Rough figures, taken from calculations and perturbed at random

monoclinic hafnium dioxide [P21/c], Lu on the Hf site paired with Al on the Hf site by approximate HSE06 hybrid DFT (remark: the host may rearrange around Al_Hf–Lu_Hf(0)) => binding energy (positive if they attract) (Al_Hf(0) + Lu_Hf(0) → Al_Hf–Lu_Hf(0)) 1.36 eV